At the ML-r2SCAN level, a neutral Ta vacancy (V_Ta) in tetragonal Ta4NiAl (P4/mcc, no. 124) (tantalum chemical potential at its upper limit) shows an energy of formation of 3.5 eV.

According to ML-r2SCAN, a neutral Sn vacancy (V_Sn) in orthorhombic PrNiSn2 (Cmcm, no. 63) (tin chemical potential at its upper limit) has an energy of formation of 1.6 eV.

At the ML-r2SCAN level, a neutral N vacancy (V_N) in monoclinic Si5ZrN5 (C2/m, no. 12) (nitrogen chemical potential at its upper limit) shows an energy of formation of 3.5 eV.

According to ML-r2SCAN, a neutral Zn vacancy (V_Zn) in tetragonal SmIr2Zn2 (P4/nmm, no. 129) (zinc chemical potential at its upper limit) has an energy of formation of 1.7 eV.

According to ML-r2SCAN, a neutral Se vacancy (V_Se) in trigonal La12BiMg3Fe5Se27 (P3, no. 143) (selenium chemical potential at its upper limit) has an energy of formation of 2.6 eV.

According to ML-r2SCAN, a neutral Co vacancy (V_Co) in tetragonal Y2CoAg4Ge3 (P-4m2, no. 115) (cobalt chemical potential at its upper limit) has an energy of formation of 0.3 eV.

According to ML-r2SCAN, a neutral N vacancy in Ga3SiCN3 (P3m1) (N-rich) has an energy of formation of 4.3 eV.

According to ML-r²SCAN+rVV10, a neutral Se vacancy (V_Se) in monoclinic Mn2Te3Se (Pm, no. 6) (selenium chemical potential at its upper limit) has an energy of formation of 1.6 eV.

According to ML-r2SCAN, a neutral O vacancy in MgNiZn2O4 (Pm) (O-rich) has an energy of formation of 4.2 eV.

At the ML-r2SCAN level, a neutral Mn vacancy in Ba3Mn2Ge2 (Immm) (Mn-rich) shows an energy of formation of 0.5 eV.

At the ML-r2SCAN level, a neutral Hf vacancy (V_Hf) in monoclinic HfMnAs (P2_1/m, no. 11) (hafnium chemical potential at its upper limit) shows an energy of formation of 2.0 eV.

At the ML-r²SCAN+U level, a neutral Mn vacancy (V_Mn) in cubic Mn3O4 (Fd-3m, no. 227) (manganese chemical potential at its upper limit) shows an energy of formation of 4.4 eV.

At the ML-r2SCAN level, a neutral O vacancy (V_O) in tetragonal LaTaO4 (I4_1/amd, no. 141) (oxygen chemical potential at its upper limit) shows an energy of formation of 6.3 eV.

At the ML-r²SCAN+U level, a neutral O vacancy (V_O) in orthorhombic YHfO3 (Pnma, no. 62) (oxygen chemical potential at its upper limit) shows an energy of formation of 6.4 eV.

At the ML-r2SCAN level, a neutral O vacancy in Gd2VO4(PO4) (I-4m2) (O-rich) shows an energy of formation of 5.2 eV.

At the ML-r2SCAN level, a neutral O vacancy in CaSi2O5 (P-1) (O-rich) shows an energy of formation of 5.7 eV.

According to ML-r2SCAN, a neutral Ni vacancy (V_Ni) in monoclinic Mn2Ni4Zn3 (C2/m, no. 12) (nickel chemical potential at its upper limit) has an energy of formation of 1.2 eV.

At the ML-r2SCAN level, a neutral Ag vacancy (Vac_Ag) in triclinic BaAg2NiV2O8 (P-1, no. 2) (silver chemical potential at its upper limit) shows an energy of formation of 1.1 eV.

At the ML-r2SCAN level, a neutral Zn vacancy (V_Zn) in trigonal MgZn3O4 (P3m1, no. 156) (zinc chemical potential at its upper limit) shows an energy of formation of 6.2 eV.

According to ML-r2SCAN, a neutral Ag vacancy (V_Ag) in hexagonal AgGa2 (P6_3/m, no. 176) (silver chemical potential at its upper limit) has an energy of formation of 0.3 eV.

According to ML-r2SCAN, a neutral Hf vacancy (V_Hf) in hexagonal Hf2Ge (P-62m, no. 189) (hafnium chemical potential at its upper limit) has an energy of formation of 3.0 eV.

According to ML-r2SCAN, a neutral F vacancy (V_F) in rhombohedral Cs2KLuGa3F15 (R-3m, no. 166) (fluorine chemical potential at its upper limit) has an energy of formation of 5.5 eV.

According to ML-r2SCAN, a neutral Cr vacancy (V_Cr) in tetragonal Sr2Cr2In (P4/mbm, no. 127) (chromium chemical potential at its upper limit) has an energy of formation of 0.4 eV.

According to ML-r2SCAN, a neutral Fe vacancy (V_Fe) in tetragonal Fe4Mn (I4/m, no. 87) (iron chemical potential at its upper limit) has an energy of formation of 1.8 eV.